Machine-learning estimates, not calculations

ML-estimated HSE predicts that P on N's site next to P on N's site in h-BN (P63/mmc) has a binding energy (positive if they attract) (between neutral defects) of -0.06 eV.

estimated HSE gives Se on O's site next to interstitial F in monoclinic HfO2 (P21/c) a binding energy (positive if they attract) (between neutral defects) of 1.42 eV.

ML-HSE gives a pair made of the F interstitial and Ge incorporated on the C sublattice in 4H-silicon carbide (P6_3mc, no. 186) a binding energy (positive if they attract) (Ge_C(+1) + F_i(+1) → Ge_C–F_i(+2)) of 0.52 eV.

ML-estimated HSE gives a pair made of the Fe interstitial and S incorporated on the O sublattice in alpha-quartz silicon dioxide (P3_221, no. 154) a binding energy (positive if they attract) (S_O(+1) + Fe_i(+1) → S_O–Fe_i(+2)) of 0.36 eV.

ML-estimated HSE gives Be on Ga's site next to interstitial Mn in β-Ga2O3 (C2/m) a binding energy (positive if they attract) (Be_Ga(-1) + Mn_i(+1) → Be_Ga–Mn_i(0)) of 1.08 eV.

estimated HSE gives a pair made of the Li interstitial and Ta incorporated on the Ga sublattice in 3C-gallium(III) phosphide a binding energy (positive if they attract) (Ta_Ga(+1) + Li_i(+1) → Ta_Ga–Li_i(+2)) of -0.22 eV.

estimated HSE predicts that a pair made of the Na interstitial and Li incorporated on the Al sublattice in α-aluminium oxide has a binding energy (positive if they attract) (between neutral defects) of 7.92 eV.

ML-predicted HSE gives a pair made of the K interstitial and the In vacancy in zinc-blende indium(III) phosphide a binding energy (positive if they attract) (between neutral defects) of 1.6 eV.

estimated HSE predicts that a pair made of Mn incorporated on the Zn sublattice and C incorporated on the Zn sublattice in wurtzite zinc(II) oxide has a binding energy (positive if they attract) (C_Zn(+2) + Mn_Zn(0) → C_Zn–Mn_Zn(+2)) of 0.44 eV.

ML-estimated HSE gives a pair made of the Cl interstitial and a substitutional Ga dopant in diamond cubic silicon (Fd-3m, no. 227) a binding energy (positive if they attract) (Ga_Si(-1) + Cl_i(+1) → Ga_Si–Cl_i(0)) of 0.76 eV.

ML-HSE predicts that Ni on Ge's site next to P on Ge's site in α-quartz GeO2 (P3121) has a binding energy (positive if they attract) (between neutral defects) of 3.9 eV.

ML-estimated HSE gives C on O's site next to interstitial O in monoclinic ZrO2 (P21/c) a binding energy (positive if they attract) (C_O(+2) + O_i(-2) → C_O–O_i(0)) of 2.96 eV.

ML-estimated HSE predicts that a pair made of the N interstitial and the F interstitial in cubic diamond (carbon) has a binding energy (positive if they attract) (between neutral defects) of 4.14 eV.

surrogate HSE gives a pair made of the Fe interstitial and the Cu interstitial in rock-salt magnesia a binding energy (positive if they attract) (Cu_i(+1) + Fe_i(+1) → Cu_i–Fe_i(+2)) of -0.07 eV.

ML-predicted HSE gives a pair made of Ge incorporated on the Al sublattice and Ba incorporated on the Al sublattice in zinc-blende aluminum arsenide a binding energy (positive if they attract) (Ba_Al(0) + Ge_Al(+1) → Ba_Al–Ge_Al(+1)) of 0.23 eV.

ML-predicted HSE gives a pair made of Sr incorporated on the Ga sublattice and Se incorporated on the As sublattice in zinc-blende gallium(III) arsenide a binding energy (positive if they attract) (Se_As(+1) + Sr_Ga(-1) → Se_As–Sr_Ga(0)) of 0.69 eV.